Predictions of a model fitted to DFT.

[ML-r2SCAN+rVV10] ZnO(0001)A with a PbS(100) overlayer (remark: this method failed a lab check): separation work = 1.34 J/m^2
[ML-r2SCAN meta-GGA] Ga₄ZnS₇ (C2/m): conduction-band effective mass = 0.33 m₀
[ML-r2SCAN meta-GGA] ordered Cs₀.₆K₀.₄Mg₄As₃ (R-3m), (10-11) facet: surface energy = 0.52 J/m^2
[ML-r2SCAN meta-GGA] BaMgPt2O6 (C2221): ε_inf = 5.13
[ML-r2SCAN meta-GGA] Sc₆Ni₂Au (Immm): shear elastic modulus = 29.1 GPa
[ML-r2SCAN meta-GGA] ordered Ba₀.₅Ca₀.₅Hf₀.₁₂₅Ti₀.₈₇₅O₃ (I4mm): r2SCAN-BTE orientationally averaged lattice thermal conductivity at 300 K in the isotopically pure limit = 2.71 W/(m K)
[ML-r2SCAN+rVV10 with HSE06 band edges] ML SnS₂/Pt(110) (remark: this method failed a lab check): n-type Schottky barrier height = 0.34 eV
[ML-r2SCAN+rVV10] sodium antimonate (R-3), (0001) facet: E_vac − E_VBM = 5.66 eV